Machine-learning estimates, not calculations

| crystal | theory | ideal work of separation (W_sep) [J/m²] |
|---|---|---|
| Fd-3m C(100) on P-3m1 BaMg2As2(10-11) | ML-estimated r2SCAN+rVV10 | 1.37 |
| C2/m MgV2O6(001) grown on I41/a BaAu2O4(110) | ML-estimated r2SCAN+rVV10 | 0.77 |
| C2/m MgV2O6(10-1) grown on P21/c CaTiSiO5(100) | ML-estimated r2SCAN+rVV10 | 1.23 |
| Pm-3m FeRh(110) grown on Fm-3m LaSb(100) | ML-estimated r2SCAN+rVV10 | 1.97 |